Estimates, from a fitted model

For each compound: ML-estimated Debye temperature [K]; ML-estimated formation enthalpy [eV/atom]; ML-estimated bulk modulus [GPa]
NdAsPt = 244 -1.3 110
Ca10Mn2Sb9 = 243 -1.0 44
Ta₂CS = 358 -0.9 210
CsOsO₃ = 225 -1.5 49
YCu₂Sb₂Se₂O₄ = 258 -1.5 59
MoI6 [R-3] = 107 -0.17 11
Pd0.7In0.3 = 254 -0.55 150
Sr₂Bi₃(AsO)₂ = 169 -1.2 48